formula  symmetry  method  result
Al12 Cd2 Hg1 S3 Sb12  C2/c, No. 15  ML-r2SCAN  electronic dielectric permittivity ε_el (r2SCAN meta-GGA) 10
Ca₂Ta₂O₇ (calcium pyrotantalate)  C2/m, No. 12  ML-PBE0  optical dielectric constant 3.0